Estimated by a model fitted to DFT

When a substitutional P impurity next to an interstitial Co atom in silicon (Si) is calculated with ML-estimated HSE06, the binding energy (neutral pair from neutral constituents, positive = bound) is 0.24 eV.

We ran ML-estimated HSE06 on B on the Hf site next to F on the O site in monoclinic hafnium oxide (remark: shallow levels aren't counted) and found that its (0/+) defect level below the bottom of the conduction band is 4.98 eV.